{"formula": "TiIr on AlSb(001)", "xc": "ML-r²SCAN", "interfacial energy [J/m²]": 0.6}
{"formula": "K7Mo3O13", "sg": "P41212", "case": "at 300 K", "xc": "ML-r²SCAN+U", "monoisotopic lattice thermal conductivity [W/m·K]": 0.6}
{"formula": "Ho3Pd3C2N", "sg": "Pnma", "xc": "ML-PBEsol", "room-temperature resistivity [μΩ cm]": 44}
{"formula": "Hf0.86Al0.14OxNy glass (N/(N+O) = 0.34)", "xc": "ML-r²SCAN+rVV10", "remark": "a learned potential made the glass", "ΔE_form [eV/atom]": -2.9}
{"formula": "CaCo2N2(001) slab", "sg": "#139", "xc": "ML-r²SCAN", "surface formation energy [J/m²]": 1.2}
{"formula": "C4H7OCuICl", "sg": "P-1", "xc": "ML-r²SCAN+rVV10", "hole mass [m_0]": 8}
{"formula": "ordered Hg0.25Cd0.75Te", "sg": "#115", "case": "Na(Cd) defect, in the growth that favours it most", "xc": "ML-r²SCAN+rVV10 with HSE06 band edges", "remark": "further charges may be stable", "defect formation energy E^f for a mid-gap Fermi level [eV]": 0.5}
{"formula": "Ag (111)/ZnSnAs2 (100) interface", "xc": "ML-r²SCAN+rVV10", "remark": "this method failed a lab check", "interfacial work of separation [J/m²]": 1.2}
{"formula": "Si0.3125Ge0.6875/Si0.78125Ge0.21875 on Ge(110)", "xc": "ML-HSE06+SOC", "remark": "this method failed a lab check", "valence band offset of the first layer with respect to the second layer [eV]": 0.3}
{"formula": "MgPRb3", "sg": "#129", "xc": "ML-PBEsol", "room-temperature resistivity [μΩ cm]": 24}
{"formula": "C7Fe2Mn3Ti9", "sg": "#166", "case": "neutral v(Mn) defect, Mn-rich", "xc": "ML-r²SCAN", "formation enthalpy [eV]": 1.9}
{"formula": "Ti18Sn8Pd4Rh", "sg": "C2/m", "xc": "ML-r²SCAN", "compression modulus [GPa]": 128}
{"formula": "Ag2BaMg10", "sg": "#69", "xc": "ML-r²SCAN", "formation energy [eV/atom]": -0.1}
{"formula": "Be2P2Se6(10-17) slab", "sg": "#148", "xc": "ML-r²SCAN+rVV10", "surface formation energy [J/m²]": 0.2}
{"formula": "KCl (001) with an AgMg (110) overlayer", "xc": "ML-r²SCAN+rVV10", "remark": "this method failed a lab check", "interfacial work of separation [J/m²]": 0.3}
{"formula": "GeO4Sr2Zn(110) slab", "sg": "#82", "xc": "an ML model of the study of adsorption in HSE06 (starting from r²SCAN's structures)", "CO adsorption energy (HSE06) [eV]": -0.5}